These calculated values have been blurred a little, so none is exact

| formula | symmetry | system | theory | remark | result |
|---|---|---|---|---|---|
| wurtzite AlN | P63mc | Al vacancy | approximate HSE06 | v_Al can rearrange into a lower defect | energy of the +1/0 transition below the conduction band bottom 4.59 eV |
| BN | F-43m | C substituting for N paired with one Mg atom in place of a host B atom at nearest-neighbour distance | approximate HSE06 | - | depth of the +1/0 level below the CBM 6.12 eV |